Estimates, from a fitted model

Columns: ML-estimated band gap [electron volts]; ML-estimated atomic volume Ω [Å³ per atom]
NaP₂AsS₆ 2.54 23.2
NaCdSe 1.42 24.6
Zn₀.₅₅S₀.₆Ga₀.₄₅P₀.₄ 2.60 20.0
PbAl₂Ge₀.₁₂Si₁.₈₈O₈ 5.41 13.65
Cd₂SiS₄ (I-42m) 3.13 22.9
Sn₀.₉₈Pb₀.₀₂Br₂ 3.28 30.9
P₂Pd₂.₉₉Pt₀.₀₁S₈ 2.15 22.8
RbY₂Sb₀.₉₅As₀.₀₅S₇ 2.21 25.7
RbHg4Ga5Se12 1.83 26.5
Cs₄SnF₆ 5.43 25.2
ZrNF 3.14 12.38
Be₀.₃₅Zn₀.₆₅Se (F-43m) 3.49 20.6
CeSbS₂O 0.97 21.3
RbEuGeS4 1.74 26.4
Gd₂In₄FeMoO₁₂ 1.92 12.50
Ga₀.₇₅Al₀.₂₅Sb 0.97 28.5